Approximate values from a learned model for possibly hypothetical materials:

With ML-r2SCAN, quasi-harmonic to first order, we obtain for ordered Ta$_{0.5}$Nb$_{0.5}$C (R-3m, no. 166) a direction-averaged linear expansion coefficient α$_{L}$(300 K) computed with the r2SCAN functional of 6.3 ppm/K. Calculations on amorphous Si50Sr33Y17 oxynitride with 23% N with ML-DFT (r2SCAN) (remark: a learned potential made the glass) yield a predicted E$_{gap}$ (incl. tail states) of 3.35 eV. With ML-hybrid DFT (HSE06), we obtain for interstitial Sb in Au3SbS3 (Pnma) (remark: further charges may be stable) a (0/1+) charge transition level above the VBM of 1.22 eV. Calculations on a dilute In impurity in Cu (P6$_{3}$/mmc, no. 194) with ML-DFT (r2SCAN) yield a solution energy E$_{sol}$ (elemental solute reference) of 0.30 eV. With ML-r2SCAN+rVV10, we obtain for V(110) on V-ended VB2(0001) (aluminium diboride structure) (remark: this method failed a lab check) an ideal work of separation of 5.68 J/m^2. Calculations on a missing O atom in AuC$_{3}$Ge$_{5}$O$_{5}$ (P2$_{1}$/c, no. 14) with ML-DD-RSH-CAM (remark: further charges may be stable) yield a (0/1+) charge transition level above the VBM of 1.04 eV. With ML-DFT (r2SCAN), we obtain for AlLiO$_{10}$Si$_{4}$ petalite a high-frequency dielectric constant ε$_{∞}$ (r2SCAN) of 2.26. With ML-DFT (r2SCAN), we obtain for amorphous Ti-Ge-Ga-Si-O (cation ratio Ti:Ge:Ga:Si = 38:30:19:13) (remark: a learned potential made the glass) a static relative permittivity ε$_{r}$ of 11.2. Calculations on an O dopant on an As site in skutterudite As$_{3}$Ir (under the most favorable growth conditions for the defect) with ML-r2SCAN with HSE06 band edges (remark: further charges may be stable) yield an E$_{form}$ (E$_{F}$ at midgap) of 2.06 eV. Calculations on the IrPRu$_{2}$(001) surface (Cmcm, no. 63) with ML-DFT (r2SCAN) yield a DFT-r2SCAN NH$_{3}$ adsorption energy of -1.12 eV. With ML-r2SCAN+rVV10 with HSE06 band edges, we obtain for tetragonal BaNb$_{7}$O$_{9}$ (001) deposited on rhombohedral Ge$_{4}$As$_{2}$Te$_{7}$ (0001) (remark: this method failed a lab check) a Schottky barrier Φ$_{n}$ of -0.16 eV. With ML-r2SCAN+rVV10 with HSE06 band edges, we obtain for a Cu (111) contact to ML SnS (remark: this method failed a lab check) a Schottky barrier Φ$_{n}$ of 0.90 eV.